Surrogate-model predictions

Task: estimate the ML-predicted HSE06 hybrid DFT result for a pair made of an interstitial lithium atom and an interstitial vanadium atom in c-silicon (remark: shallow levels aren't counted).
Answer: transition level ε(+/0) measured from the VBM 0.89 eV

Task: estimate the ML-predicted HSE06 hybrid DFT result for a pair made of barium incorporated on the titanium sublattice and phosphorus incorporated on the oxygen sublattice in rutile (titanium dioxide) (remark: shallow levels aren't counted).
Answer: transition level ε(3+/−) measured from the VBM 2.3 eV